Properties predicted by machine learning for materials that may not exist

Calculations on Fe and Si on each other's sites in Sc3InFe4Si8 in Pc (charge: 0) with ML-r²SCAN yield an energy to exchange two nearby atoms of 1.50 eV. With ML-r²SCAN+rVV10, we obtain for Pt and Se on each other's sites in monoclinic PtTeSe$_{4}$ in C2/m (charge: 0) an energy to exchange two nearby atoms of 1.81 eV. Calculations on Ag and Zn on each other's sites in orthorhombic Ag$_{2}$ZnGa in Pmm2 (charge: 0) with ML-r²SCAN yield an energy to exchange two nearby atoms of -0.04 eV. With ML-r²SCAN, we obtain for Ti and Ge on each other's sites in Sn2GeTiO6 in P4mm (charge: 0) an energy to exchange two nearby atoms of -0.17 eV. Calculations on Pt and Sr on each other's sites in monoclinic Sr$_{2}$PtBi$_{2}$ in C2/m (charge: 0) with ML-r²SCAN yield an energy to exchange two nearby atoms of 3.48 eV. Calculations on Cu and Ti on each other's sites in TiCuAs in P-62m (charge: 0) with ML-r²SCAN yield an energy to exchange two nearby atoms of 1.48 eV. With ML-r²SCAN+rVV10, we obtain for Mg and Cu on each other's sites in MgCuSe2 in Pmn21 (charge: 0) an energy to exchange two nearby atoms of -0.01 eV. With ML-r²SCAN, we obtain for Se and Te on each other's sites in triclinic Mg$_{5}$TeSe$_{3}$S in P1 (charge: 0) an energy to exchange two nearby atoms of -0.12 eV. With ML-r²SCAN, we obtain for Ni and Si on each other's sites in hexagonal Sr$_{2}$NiSi$_{3}$ in P$\bar{6}$2m (charge: 0) an energy to exchange two nearby atoms of 1.50 eV. Calculations on O and Ta on each other's sites in monoclinic Ta$_{13}$O$_{33}$ in C2 (charge: 0) with ML-r²SCAN yield an energy to exchange two nearby atoms of 8.04 eV. Calculations on Sr and Ca on each other's sites in tetragonal ordered Sr$_{0.5}$Ca$_{0.5}$Te in P4/mmm (charge: 0) with ML-r²SCAN+rVV10 yield an energy to exchange two nearby atoms of -0.05 eV. Calculations on Bi and Sb on each other's sites in orthorhombic BiSbSe$_{3}$ in Pnma (charge: 0) with ML-r²SCAN+rVV10 yield an energy to exchange two nearby atoms of 0.05 eV. Calculations on Ni and Pd on each other's sites in orthorhombic Y$_{5}$Pd$_{2}$Ni$_{4}$ in Pbam (charge: 0) with ML-r²SCAN yield an energy to exchange two nearby atoms of 0.27 eV. Calculations on Al and Be on each other's sites in rhombohedral RbBe$_{2}$Al$_{7}$V$_{2}$O$_{18}$ in R$\bar{3}$m (charge: 0) with ML-r²SCAN yield an energy to exchange two nearby atoms of 0.74 eV. With ML-r²SCAN, we obtain for Al and Ni on each other's sites in monoclinic Ca$_{2}$Ni$_{2}$Al$_{3}$ in C2/m (charge: 0) an energy to exchange two nearby atoms of 1.25 eV. Calculations on Si and Ge on each other's sites in rhombohedral Si$_{6}$Ge$_{5}$ in R$\bar{3}$c (charge: 0) with ML-r²SCAN yield an energy to exchange two nearby atoms of 0.02 eV. With ML-r²SCAN+rVV10, we obtain for Al and Ga on each other's sites in orthorhombic ordered Ga$_{0.2}$Al$_{0.8}$Sb in Imm2 (charge: 0) an energy to exchange two nearby atoms of 0.00 eV. Calculations on Pt and Sb on each other's sites in tetragonal Y$_{2}$TaIr$_{2}$PtSb$_{3}$ in I$\bar{4}$m2 (charge: 0) with ML-r²SCAN yield an energy to exchange two nearby atoms of 3.82 eV. With ML-r²SCAN, we obtain for Sr and Rh on each other's sites in rhombohedral SrRh$_{3}$ in R$\bar{3}$m (charge: 0) an energy to exchange two nearby atoms of 2.66 eV. Calculations on Al and Se on each other's sites in monoclinic Al$_{2}$Se$_{5}$ in Cc (charge: 0) with ML-r²SCAN+rVV10 yield an energy to exchange two nearby atoms of 3.20 eV. Calculations on Ta and Sc on each other's sites in monoclinic Sc$_{5}$TaFe$_{2}$Ru$_{4}$ in Pm (charge: 0) with ML-r²SCAN yield an energy to exchange two nearby atoms of 0.12 eV. With ML-r²SCAN+rVV10, we obtain for Ge and Si on each other's sites in Ta2Si3GeS3O4 in P21/c (charge: 0) an energy to exchange two nearby atoms of 0.56 eV. With ML-r²SCAN+rVV10, we obtain for Zn and Mg on each other's sites in trigonal ordered Mg$_{0.125}$Zn$_{0.875}$Te in P3$_{1}$ (charge: 0) an energy to exchange two nearby atoms of -0.09 eV. Calculations on Sb and Be on each other's sites in monoclinic BeGeSbP in P2$_{1}$ (charge: 0) with ML-r²SCAN yield an energy to exchange two nearby atoms of 2.55 eV.